Throughout this document, values are a machine-learned model's estimates of what the named functional would produce, not calculations or measurements. Some random noise has been added.

The ML-HSE06 data give the defect-defect binding energy for substitutional P on the N site next to substitutional Ge on the Si site in Si3N4 (remark: all defects neutral) as 1.2 eV.
The ML-HSE06 data give the neutral complex binding energy for the nearest-neighbour configuration of the Cl-on-O substitution and Be at a site normally held by Zr in ZrSiO4 as 6.91 eV.
We report the ML-HSE06 neutral complex binding energy for Mn on the Si sublattice in the first coordination shell of one Be atom in place of a host Si atom in β-Si3N4 as 1.89 eV.
The ML-HSE06 value of the neutral complex binding energy for the first-neighbour pair formed by the Ru_i defect and one Zr atom in an interstitial position in bulk 2H-MoS2 is 1.0 eV.
Applied to the first-neighbour pair formed by a single B atom replacing W and substitutional S on the Se site in monolayer WSe2, ML-HSE06 gives the pair binding energy (neutral charge states, negative if unbound) as 0.55 eV.
Entry for the nearest-neighbour pair of an extra Co atom between lattice sites and the Al_i defect in ZnSe (F-43m): ML-HSE06 defect-pair binding energy (all species neutral, positive for attraction) = about 1.7 eV.
Modelling the nearest-neighbour configuration of interstitial Co and the C-on-O substitution in HfSiO4 (I41/amd) with ML-HSE06, one finds that the pair dissociation energy (energy needed to split the neutral pair into isolated neutral defects) is about 5.8 eV.
With exchange and correlation described by ML-HSE06, the defect binding energy (pair and separate parts all uncharged, positive means bound) for 3C-SiC with interstitial vanadium sitting right next to In occupying one Si site is 2.5 eV.
In this work, the pair binding energy (energy of the isolated neutral defects minus that of the neutral pair) for a defect pair in β-Si3N4 with Ga on the Si sublattice next to Sn substituting for Si at the ML-HSE06 level is 0.5 eV.
In this work, the pairwise binding energy for substitutional Ba on the Ge site directly beside one Fe atom in an interstitial position in GeO2 (P3121) (remark: all defects neutral) at the ML-HSE06 level is 7.2 eV.
The ML-HSE06 number for the pair dissociation energy (energy needed to split the neutral pair into isolated neutral defects) of the first-neighbour pair formed by a single S atom replacing O and one Si atom in place of a host Y atom in bixbyite Y2O3 is about 0.9 eV.
System: the B interstitial in the first coordination shell of the Sr-on-C substitution in C; functional: ML-HSE06; binding energy (drop in energy from two distant neutral defects to one neutral pair): about 5.7 eV.
The defect-pair binding energy that ML-HSE06 assigns to the product of the H_i defect falling into the Zn vacancy in ZnTe (F-43m) (remark: all defects neutral) is 3.0 eV.
The short answer is that the ML-HSE06 defect-pair binding energy for N at an interstitial site and an interstitial Na atom in adjacent positions in the ZnO (P63mc) lattice (remark: all defects neutral) is 2.4 eV.
With the ML-HSE06 functional, the binding energy (neutral pair relative to its separate neutral parts, positive if bound) for the 1NN complex of the Nb interstitial with the Te-on-O substitution in SnO works out to -0.6 eV.
